{"compound": "Ge0.39In0.33Sn0.28O1.83 glass", "method": "ML-r2SCAN+rVV10", "remark": "a learned potential made the glass", "mass per unit volume [g/cm^3]": 5.85}
{"compound": "amorphous Hf40Co47Si13", "method": "ML-r2SCAN meta-GGA", "remark": "a learned potential made the glass", "mass per unit volume [g/cm^3]": 11.54}
{"compound": "Hf0.81Ta0.19O2.1 glass", "method": "ML-r2SCAN+rVV10", "remark": "a learned potential made the glass", "mass per unit volume [g/cm^3]": 9.24}
{"compound": "amorphous Fe72Co17B6La5", "method": "ML-r2SCAN meta-GGA", "remark": "a learned potential made the glass", "mass per unit volume [g/cm^3]": 7.53}
{"compound": "amorphous Zn70Sb19La11 oxide", "method": "ML-r2SCAN+rVV10", "remark": "a learned potential made the glass", "mass per unit volume [g/cm^3]": 5.91}
{"compound": "amorphous Cr54Al46 oxide", "method": "ML-r2SCAN+rVV10", "remark": "a learned potential made the glass", "mass per unit volume [g/cm^3]": 3.77}
{"compound": "Ti0.47N0.27Zr0.26 glass", "method": "ML-r2SCAN meta-GGA", "remark": "a learned potential made the glass", "mass per unit volume [g/cm^3]": 5.45}
{"compound": "P0.44Si0.34B0.22O2.11 glass", "method": "ML-r2SCAN+rVV10", "remark": "a learned potential made the glass", "mass per unit volume [g/cm^3]": 2.33}